SrAu3Ge2 [Cm] by ML-DFT-r2SCAN => absorptive part of the interband relative permittivity at 3 eV 12.9
NbIrGa [P63/mmc] by ML-DFT-r2SCAN => absorptive part of the interband relative permittivity at 3 eV 18.3
Al₃PtAu₃Si₂ [P-62m, #189] by ML-DFT-r2SCAN => absorptive part of the interband relative permittivity at 3 eV 16.8
IrCo₂Nb₂ [P4/mbm, #127] by ML-DFT-r2SCAN => absorptive part of the interband relative permittivity at 3 eV 30.7
RhCrTe₂ [P-3m1, #164] by ML-DFT-r2SCAN => absorptive part of the interband relative permittivity at 3 eV 11.0
ZrMg3 [I4/mmm] by ML-DFT-r2SCAN => absorptive part of the interband relative permittivity at 3 eV 13.3
Sc₃PTe₂ [C2/c, #15] by ML-DFT-r2SCAN => absorptive part of the interband relative permittivity at 3 eV 8.2
WNb₁₄La [Cmmm, #65] by ML-DFT-r2SCAN => absorptive part of the interband relative permittivity at 3 eV 18.3
TlAuCa₂P [P2₁/m, #11] by ML-DFT-r2SCAN => absorptive part of the interband relative permittivity at 3 eV 10.5
Y₇Pd₅ [C2/m, #12] by ML-DFT-r2SCAN => absorptive part of the interband relative permittivity at 3 eV 7.04
MoYGe [Pnma, #62] by ML-DFT-r2SCAN => absorptive part of the interband relative permittivity at 3 eV 16.8
Sc6As8Au9Se13 [R3m] by ML-r²SCAN+rVV10 => absorptive part of the interband relative permittivity at 3 eV 13.4